ML estimates for real and hypothetical materials:

## F-43m BeTe(111)A covered by Cmcm La3TaO7(110), fit 3
ML-r2SCAN+rVV10 results
remark: this method failed a lab check
work of interfacial separation: 1.81 J m-2

## Fm-3m YN(100) covered by Pmn2_1 Cu2HgSiSe4(110)
ML-r2SCAN+rVV10 results
remark: this method failed a lab check
work of interfacial separation: 0.72 J m-2

## Fd-3m Y2Ti2O7(110) covered by P-3m1 BaMg2Bi2(0001)
ML-r2SCAN+rVV10 results
remark: this method failed a lab check
work of interfacial separation: 0.81 J m-2

## P21/m TiS3(001) on Imm2 Cu2GeTe3(010)
ML-r2SCAN+rVV10 results
remark: this method failed a lab check
work of interfacial separation: 0.24 J m-2

## Fd-3m Ge(100) covered by P6/mmm ZrB2(10-11)
ML-r2SCAN+rVV10 results
remark: this method failed a lab check
work of interfacial separation: 2.26 J m-2

## P-1 HfZrO4(001) [baddeleyite (001)] covered by P31c Si3N4(10-10)
ML-r2SCAN+rVV10 results
remark: this method failed a lab check
work of interfacial separation: 2.92 J m-2

## Pm-3m NiAl(111) covered by P6_422 TaSi2(0001)
ML-r2SCAN+rVV10 results
remark: this method failed a lab check
work of interfacial separation: 3.99 J m-2

## F-43m SiC(110) on R3m InGaZnO4(11-20)
ML-r2SCAN+rVV10 results
remark: this method failed a lab check
work of interfacial separation: 2.40 J m-2

## R-3m NaInSe2(01-12) covered by Pnnm FeP2(101)
ML-r2SCAN+rVV10 results
remark: this method failed a lab check
work of interfacial separation: 0.99 J m-2

## P-3m1 HfS2(0001) covered by P6/mmm ZrB2(11-20)
ML-r2SCAN+rVV10 results
remark: this method failed a lab check
work of interfacial separation: 1.15 J m-2

## Fm-3m KCl(100) covered by C2/c PrNbO4(22-1), fit 2
ML-r2SCAN+rVV10 results
remark: this method failed a lab check
work of interfacial separation: 0.57 J m-2

## P6_3/mmc La(0001) covered by P-6m2 TaN(11-20)
ML-r2SCAN+rVV10 results
remark: this method failed a lab check
work of interfacial separation: 3.23 J m-2

## Fm-3m GeTe(110) on R-3 Ba2BiSbO6(01-12)
ML-r2SCAN+rVV10 results
remark: this method failed a lab check
work of interfacial separation: 0.69 J m-2

## P3_121 Se(10-10) covered by I4/mcm W2B(101)
ML-r2SCAN+rVV10 results
remark: this method failed a lab check
work of interfacial separation: 3.76 J m-2

## P6_3/mcm Hf5Si3(10-10) covered by Pnnm CrB4(101)
ML-r2SCAN+rVV10 results
remark: this method failed a lab check
work of interfacial separation: 4.38 J m-2

## Immm CsS(101) covered by Immm LiC(101)
ML-r2SCAN+rVV10 results
remark: this method failed a lab check
work of interfacial separation: 0.30 J m-2

## R-3m NaInSe2(10-14) on R-3c LaAlO3(0001)
ML-r2SCAN+rVV10 results
remark: this method failed a lab check
work of interfacial separation: 0.77 J m-2

## F-43m CdTe(110) on Pm-3m BaSnO3(110)
ML-r2SCAN+rVV10 results
remark: this method failed a lab check
work of interfacial separation: 0.78 J m-2

## P3_121 IrGe4(10-11) covered by Pbca ZnSb(100)
ML-r2SCAN+rVV10 results
remark: this method failed a lab check
work of interfacial separation: 1.25 J m-2

## Pm-3m TiIr3(100) covered by Fm-3m MnSe(100), fit 2
ML-r2SCAN+rVV10 results
remark: this method failed a lab check
work of interfacial separation: 3.08 J m-2

## F-43m InP(100) covered by P-3m1 Nd2O2Se(0001), fit 2
ML-r2SCAN+rVV10 results
remark: this method failed a lab check
work of interfacial separation: 0.93 J m-2

## P-6c2 BaTiSi3O9(0001) covered by C2/c Nb2O5(100)
ML-r2SCAN+rVV10 results
remark: this method failed a lab check
work of interfacial separation: 1.79 J m-2

## P4_2/mnm Bi2MgO6(100) covered by Fm-3m TaN(100)
ML-r2SCAN+rVV10 results
remark: this method failed a lab check
work of interfacial separation: 5.27 J m-2

## P-3m1 CaMg2N2(0001) covered by Fm-3m CaS(100), fit 2
ML-r2SCAN+rVV10 results
remark: this method failed a lab check
work of interfacial separation: 0.59 J m-2